Calculated results with some random noise added

{"compound": "zinc-blende GaP", "system": "Cd on Ga's site next to a vacancy of Ga", "method": "approximate HSE06", "remark": "Cd_Ga–v_Ga can rearrange into a lower defect", "ε(-3/-4) measured down from the conduction band edge [eV]": 0.44}